Surrogate-model predictions

Q: What does estimated r2SCAN+rVV10 give for the MoSi2 (101)/BeO2H2 (101) interface (remark: this method failed a lab check: work of separation)?
A: The work of separation per unit area is 0.79 J/m^2.

Task: estimate the estimated r2SCAN+rVV10 result for I41/amd TiO2(112) on Fd-3m MgSc2S4(100).
Answer: work of separation per unit area 1.17 J/m^2

Q: What does estimated r2SCAN+rVV10 give for Pm-3n V3Sb(111) on P213 PtAl(111)?
A: The work of separation per unit area is 4.39 J/m^2.

Q: What does estimated r2SCAN+rVV10 give for the CaPdF6 (01-12)/YScO3 (001) interface?
A: The work of separation per unit area is 1.5 J/m^2.

Q: What does estimated r2SCAN+rVV10 give for the Zr3Te (100)/AgAuF4 (100) interface (remark: this method failed a lab check: work of separation)?
A: The work of separation per unit area is 5.83 J/m^2.

Task: estimate the estimated r2SCAN+rVV10 result for the Bi4Te3 (10-14)/PbI2 (0001) [4H polytype] interface.
Answer: work of separation per unit area 0.2 J/m^2

Q: What does estimated r2SCAN+rVV10 give for the MgCl2 (0001)/MgH2 (100) interface?
A: The work of separation per unit area is 0.13 J/m^2.

Task: estimate the estimated r2SCAN+rVV10 result for Pb (111)/cubic perovskite-structured KMgF3 (110) (remark: this method failed a lab check: a work of adhesion's change between two substrates).
Answer: interface separation energy 0.32 J/m^2

Q: What does estimated r2SCAN+rVV10 give for the Hf3Si2 (100)/RbHoO2 (0001) interface (remark: this method failed a lab check: work of separation)?
A: The work of separation per unit area is 0.36 J/m^2.

Q: What does estimated r2SCAN+rVV10 give for P63/mmc TiSe(10-10) on P63/mmc PtSb(10-10)?
A: The work of separation per unit area is 0.64 J/m^2.

Q: What does estimated r2SCAN+rVV10 give for P-3m1 Ni2In3(10-10) on P42/nmc Nb4O5(101)?
A: The work of separation per unit area is 1.97 J/m^2.

Task: estimate the estimated r2SCAN+rVV10 result for the CaSO4 (100)/CrI3 (0001) interface.
Answer: work of separation per unit area 0.21 J/m^2

Q: What does estimated r2SCAN+rVV10 give for the V (110)/CsPbF3 (110) interface (remark: this method failed a lab check: work of separation)?
A: The work of separation per unit area is 1.21 J/m^2.

Task: estimate the estimated r2SCAN+rVV10 result for the Au (110)/Mo5Ge3 (110) interface.
Answer: work of separation per unit area 3.08 J/m^2

Task: estimate the estimated r2SCAN+rVV10 result for P-421c Pd4S(100) on P63/mcm Zr5Ge3(10-10).
Answer: work of separation per unit area 4.47 J/m^2

Task: estimate the estimated r2SCAN+rVV10 result for Pbcn Mo2C(101) on Fm-3m Rb2PtCl6(111) (remark: this method failed a lab check: work of separation).
Answer: work of separation per unit area 1.44 J/m^2